Rough figures, taken from calculations and perturbed at random

approximate HSE06 run on monoclinic HfO2 (P21/c), complex of Nb on the Hf site and the O vacancy finished: binding energy at E_F = mid-gap = -0.22 eV
approximate HSE06 run on α-Al2O3 (R-3c), nearest-neighbour configuration of one La atom in place of a host Al atom and the V_Al defect (remark: La_Al–v_Al(+2) can rearrange into a lower defect; the host may rearrange around La_Al–v_Al(+2); La_Al–v_Al can rearrange into a lower defect; the host may rearrange around v_Al(+1); v_Al can rearrange into a lower defect) finished: pair binding energy at total charge +2 = 1.57 eV
approximate HSE06 run on diamond cubic Si (Fd-3m), substitutional Se on the Si site immediately neighbouring substitutional Pt on the Si site finished: transition level below conduction band (+1/0) = 0.29 eV